Learned estimates of DFT results for materials that may not exist (not first-principles results):

Task: estimate the ML-r2SCAN+rVV10 with HSE06 band edges result for Al(111) on Zr-ended SrZrO3(010) (orthorhombic perovskite structure).
Answer: electron barrier 1.26 eV

Q: What does ML-r2SCAN meta-GGA give for BaLaPtAu [Amm2]?
A: The bulk modulus is 55 GPa.

Task: estimate the ML-r2SCAN meta-GGA result for NbRh2Pd [C2].
Answer: shear modulus 110 GPa

Task: estimate the ML-r2SCAN meta-GGA result for CuZn on GaP(001).
Answer: interface energy 1.02 J/m²

Q: What does ML-r2SCAN+rVV10 with HSE06 band edges give for the Au(111)–PdS2 monolayer interface (remark: this method failed a lab check)?
A: The electron barrier is 0.59 eV.

Q: What does ML-r2SCAN+rVV10 give for CsLiAl2Sn2Te8 [P-1] (temperature: 300)?
A: The mean lattice thermal conductivity with one isotope of each element at 300 K by the Boltzmann equation in r2SCAN is 0.39 W/(m K).

Task: estimate the ML-r2SCAN meta-GGA result for a neutral silver-site vacancy (V_Ag) in Ag2BeSiSe4 [I-4] (in the silver-rich limit).
Answer: formation energy 0.71 eV

Task: estimate the ML-r2SCAN+rVV10 result for NdGaS2 [Pc].
Answer: mean lattice thermal conductivity with one isotope of each element at 300 K by the Boltzmann equation in r2SCAN 3.02 W/(m K)

Task: estimate the ML-HSE06 hybrid DFT result for Ti3V4Mo5N12 [Fmmm].
Answer: predicted band gap 0.00 eV

Task: estimate the ML-HSE06 + spin-orbit coupling result for the AlGaAs (Al fraction 0.25)/GaAs interface on Si0.75Ge0.25(001) (remark: this method failed a lab check).
Answer: hole barrier from the first layer into the second -0.14 eV

Q: What does ML-r2SCAN+rVV10 give for the B20 PdGa(110)/hexagonal Pd2Si(10-10) interface, fit 2 (remark: this method failed a lab check)?
A: The work of separation is 3.03 J/m².

Q: What does ML-r2SCAN+U+rVV10 give for TiAlVNi2RuO9 [Cc]?
A: The shear modulus is 87 GPa.

Task: estimate the ML-r2SCAN+rVV10 with HSE06 band edges result for Pd(001) on MgCO3(10−14) (calcite structure).
Answer: electron barrier 3.13 eV

Task: estimate the ML-r2SCAN meta-GGA result for the dilute limit of Ca doping in iridium [Fm-3m].
Answer: heat of solution from its element 0.84 eV

Q: What does ML-r2SCAN+rVV10 give for LaRh3 [P63/mmc]?
A: The shear modulus is 49.0 GPa.

Q: What does ML-r2SCAN+rVV10 with HSE06 band edges give for F-43m CdTe(100) on Pnma SrZnO2(101)?
A: The valence offset (film less substrate) is 1.39 eV.

Q: What does ML-r2SCAN+rVV10 with HSE06 band edges give for rhombohedral RbHoO2(0001) grown on cubic Ge(110), fit 2 (remark: 4f levels left out)?
A: The valence offset (film less substrate) is -0.80 eV.

Q: What does ML-HSE06 hybrid DFT give for terbium digermanate(102) surface [Pm] (from the bulk band edges) (remark: 4f levels left out)?
A: The ionization potential is 8.05 eV.

Q: What does ML-HSE06 + spin-orbit coupling give for the In0.5Ga0.5As0.9375P0.0625/InAlP (In fraction 0.25) interface on InP(001) (remark: this method failed a lab check)?
A: The hole barrier from the first layer into the second is 0.53 eV.

Task: estimate the ML-DFT (PBEsol) result for SrSc2TiS6(0001) surface [P-3m1].
Answer: ionization potential 3.48 eV

Q: What does ML-r2SCAN meta-GGA give for HfCu on top of amorphous HfO2 (remark: a learned potential made the glass; this method failed a lab check)?
A: The effective work function is 3.56 eV.

Q: What does ML-r2SCAN with HSE06 band edges give for the VP4/Si(110) interface (remark: this method failed a lab check)?
A: The electron barrier is 0.36 eV.

Task: estimate the ML-r2SCAN+rVV10 result for the δ-Ni2Si(101)/fcc Rh(111) interface (remark: this method failed a lab check).
Answer: work of separation 4.56 J/m²

Q: What does ML-r2SCAN+rVV10 with HSE06 band edges give for a Ti(0001) coating on PbWO4(101) (scheelite type)?
A: The electron barrier is 1.21 eV.